According to an ML model of the study of adsorption in HSE06 (starting from r2SCAN's structures), a Sn2Sr(10-10) slab (space group P-3m1) has an E_ads of CO (HSE06) of -0.37 eV.

According to ML-rev-vdW-DF2, CdNH2Cl (space group Pmma) has a formation energy per atom of -0.58 eV per atom.

At the ML-r²SCAN level, Zn4Th3Si2 (space group C2/m) shows a modulus of elasticity in shear of 66 GPa.

At the ML-r²SCAN level, a RuSn3GaS5(001) slab (space group P-4c2) shows a surface energy γ of 0.23 J/m2.